None of the values below was calculated or measured; each is a machine-learned estimate of what the named method would yield. Some random noise has been added.

Surrogate HSE06 incremental binding energy (separate cluster and interstitial minus the combined complex, all neutral) for an extra palladium atom between lattice sites added to a complex of one vacancy and one Mg on adjoining lattice sites in diamond-cubic Ge (Fd-3m): 2.25 eV.
Within the surrogate r2SCAN approximation, the work of separation after relaxation for Al3Sc(111) on Ta2C(0001) with hydrogen at 0.38 monolayer coverage where the two meet (remark: not checked against measurements) takes the value about 2.9 J/m².
For the Ag(001)-on-corundum-structured In2O3(0001) interface carrying a sheet density of 2.5e14 silicon atoms per cm² (remark: this method failed a lab check: a work of adhesion's change between two substrates), the surrogate r²SCAN+rVV10 film-substrate work of separation (including relaxation, with the impurity remaining on the surface where it is more stable) is 1.3 J/m².
With exchange and correlation described by surrogate HSE06, the Eb (neutral defects, energy released on pairing) for the Ca-Ti pair (Ca_C–Ti_i) in cubic diamond (C) is 7.74 eV.
Surrogate HSE06 predicts the binding energy Eb (neutral pair from neutral constituents, positive if bound) for a defect pair of Ga at the Ge position and Nb at an interstitial site in zinc-blende SiGe (ordered arrangement of the alloy atoms) to be 1.5 eV.
Within the surrogate r2SCAN approximation, the segregation energy (final minus initial energy as the dopant leaves the semiconductor interior for the best interface site) for an interstitial zinc atom at the YGa2/SiGe(001) interface (remark: an idealized interface) takes the value -1.24 eV.
According to surrogate HSE06, the E_bind for neutral pair from neutral constituents (> 0 is attractive) for Ag on Ti's site next to Sb on O's site in anatase TiO2 (I41/amd) equals about 5.2 eV.
For the segregation energy (energy change on moving the dopant from inside the semiconductor to its most stable interface site) of interstitial chromium at the junction of Nb3Au2 and Ge(111) (remark: an idealized interface), surrogate r2SCAN yields about -2.50 eV.
Surrogate r2SCAN predicts the work of separation for an interface holding 7.3e14 atoms/cm² of chromium between TiN(001) and HfSi(111) (remark: not checked against measurements) to be 1.96 J/m².
For the relaxed separation energy per unit area of an interface holding 1.1e15 nitrogen atoms per square centimetre between Sn(100) and Sc-terminated ScB2(0001) (remark: not checked against measurements), surrogate r2SCAN yields 2.24 J/m².
If surrogate HSE06 is used for the complex formed by substitutional gold and sodium at an interstitial site in α-Ge, the resulting E_bind (neutral defects, isolated defects minus complex) is about 1.01 eV.
When the molybdenum interstitial at the interface that Ge(001) forms with a-TiZrO4 (remark: an idealized interface; a learned potential made the glass) is treated with surrogate r2SCAN, the segregation energy per dopant atom is -1.8 eV.
Evaluating the complex binding energy (neutral pair from neutral constituents, > 0 is attractive) for As on O's site next to interstitial Pt in anatase TiO2 (I41/amd) with surrogate HSE06 gives about 3.0 eV.
Within surrogate HSE06, the pairing energy (positive if bound) for neutral defects for the Ni_Ge-Pt_Ge associate in zinc-blende Si0.5Ge0.5 (F-43m, cubic, alloy in an ordered configuration) comes to 0.19 eV.
Within surrogate HSE06, the E_b for neutral defects (positive means attraction) for Cu on Ge's site next to interstitial Cu in zinc-blende SiGe (F-43m, an ordered alloy) comes to 1.6 eV.
When Tl(0001)/TiC(001) with 1.0e15 atoms/cm² of boron between film and substrate (remark: not checked against measurements) is treated with surrogate r2SCAN, the impurity-modified work of separation is 1.11 J/m².
Density functional theory with surrogate HSE06 puts the E_b (positive = bound) for neutral defects for the (Hᵢ + Cu_Ge) complex in Ge at 1.42 eV.
